amorphous Hf₀.₇₉Ti₀.₂₁O₂ by ML-r2SCAN+rVV10 (remark: a learned potential made the glass) -> Young modulus 146 GPa
cubic La (111)/CdTe (110) contact by ML-r2SCAN+rVV10 with HSE06 band edges (remark: this method failed a lab check) -> electron injection barrier 0.00 eV